monoclinic In₆Se₇ (space group No. 11) | ML-PBEsol | shear modulus G 19.7 GPa
orthorhombic Ca₂NbO₄Cl (space group No. 57) | ML-r²SCAN+rVV10, quasi-harmonic to first order | direction-averaged linear expansion coefficient α_L(300 K) computed with the r2SCAN functional 13.8 ×10⁻⁶ K⁻¹
film of MgPd(110) on TeO₂(110) | ML-r²SCAN+rVV10 (remark: this method failed a lab check) | work of separation (WoS) 1.61 J m⁻²
WIr₃ on top of InGaP₂(110) | ML-r²SCAN with HSE06 band edges (remark: this method failed a lab check) | φ_Bn 0.70 eV
tetragonal KLiAgPS₄ (space group No. 82), at 300 K | ML-r2SCAN | lattice contribution to thermal conductivity in the isotopically pure limit 0.84 W/(m K)
monoclinic MgNb₆O₁₆ (space group No. 6) | ML-r2SCAN | hole effective mass 4.1 mₑ
triclinic NaBi₃O₂(AsO₄)₂ (space group No. 1) | ML-r2SCAN | ε_s 27.9
monoclinic NH₄Sc(NH₃)F₄ (space group No. 5) | ML-HSE06 | predicted bandgap 7.93 eV
ZnO/In₀.₃₁₂₅Al₀.₄₃₇₅Ga₀.₂₅N interface, coherently strained to (0001)-oriented In₀.₁₈₇₅Al₀.₈₁₂₅N | ML-HSE06 + spin-orbit coupling (remark: this method failed a lab check) | CBO (In₀.₃₁₂₅Al₀.₄₃₇₅Ga₀.₂₅N relative to ZnO) -0.02 eV
cubic aluminum (space group No. 225), dilute solid solution of tin | ML-r2SCAN | enthalpy of solution from the pure element 1.14 eV
non-crystalline Al₂O₃-HfO₂ (44.9 mol% Al₂O₃, balance HfO₂) | ML-r²SCAN with HSE06's shift (remark: a learned potential made the glass; this method failed a lab check) | predicted Tauc bandgap E_g 5.83 eV
ZrC(100) contact to single-layer ZrS₃ | ML-r²SCAN+rVV10 with HSE06 band edges (remark: this method failed a lab check) | φ_Bn 0.02 eV
non-crystalline Ti₀.₃₇Ge₀.₃₃Hf₀.₃O₂ | ML-r²SCAN with HSE06's shift (remark: a learned potential made the glass; this method failed a lab check) | predicted Tauc bandgap E_g 4.38 eV
In₂AsP/a-AlBN₂ interface | ML-r²SCAN with hybrid band edges (remark: a learned potential made the glass; this method failed a lab check) | conduction band discontinuity (AlBN₂ minus In₂AsP) 2.78 eV
ZrBi on top of c-BN(001) | ML-r²SCAN with HSE06 band edges (remark: this method failed a lab check) | φ_Bn 3.05 eV
trigonal ordered Cd₀.₅Mg₀.₅Te (space group No. 156), Zn-for-Mg substitution (Zn_Mg) | ML-r²SCAN+rVV10 with HSE06 band edges (remark: further charges may be stable) | (0/+) level relative to the valence band maximum 0.01 eV
β-Al₀.₅Ga₁.₅O₃/β-Al₁.₂₅Ga₀.₇₅O₃ interface, coherently strained to (2̄01)-oriented β-AlIn₀.₂₅Ga₀.₇₅O₃ | an ML model of a dielectric-dependent hybrid + spin-orbit coupling (remark: this method failed a lab check) | VBO (β-Al₀.₅Ga₁.₅O₃ relative to β-Al₁.₂₅Ga₀.₇₅O₃) 0.25 eV
monoclinic La₁₀Zn₆O₂₁ (space group No. 6) | ML-r²SCAN+U | hole effective mass 1.74 mₑ
amorphous Ti55Al45 oxide | ML-r²SCAN+rVV10 (remark: a learned potential made the glass) | ρ 3.64 g/cm3
cubic NiRhCuNb (space group No. 216), neutral Rh vacancy defect (Vac_Rh), Rh-rich | ML-r2SCAN | formation energy 1.79 eV
RbLaO₂(101̄4)/SnSe(010) [Cmcm] interface | ML-r²SCAN+rVV10 with HSE06 band edges | VBO (RbLaO₂ relative to SnSe) -1.86 eV
monoclinic La₂CaZrO₆ (space group No. 5) | ML-HSE06 | clamped-ion dielectric permittivity ε(∞) 3.78
tetragonal Ca₂Au₃Ga₄Sn (space group No. 115), interchange of one Ga atom and one Sn atom, charge: 0 | ML-r2SCAN | total energy change on exchanging the positions of two nearby atoms -0.16 eV
tetragonal Cu₂GaBS₄ (space group No. 82) | ML-r2SCAN | average electron effective mass 0.50 mₑ
ZnFe gate electrode on a-ZrO₂ | ML-r2SCAN (remark: a learned potential made the glass) | unrelaxed interfacial separation energy per unit area 0.95 J m⁻²
monoclinic Ag₃AlSiO₅ (space group No. 14) | ML-r2SCAN | predicted bandgap 0.99 eV
RbKSiSeS2 (space group C2/m) | ML-r²SCAN+rVV10 | average electron effective mass 1.03 mₑ
orthorhombic CaYGa₃O₇ (space group No. 35) | ML-r2SCAN | hole effective mass 3.7 mₑ
antifluorite dirhodium phosphide, interchange of one P atom and one Rh atom, charge: 0 | ML-r2SCAN | total energy change on exchanging the positions of two nearby atoms 5.63 eV
cubic cadmium fluoride (space group No. 225), neutral Cd vacancy defect (Vac_Cd), Cd-rich | ML-r2SCAN | formation energy 9.83 eV
hexagonal La₅Bi₃C (space group No. 193), (112̄2) surface | ML-r2SCAN | specific surface energy 0.73 J m⁻²
cubic lanthanum borate (space group No. 198) | ML-r2SCAN | predicted bandgap 5.31 eV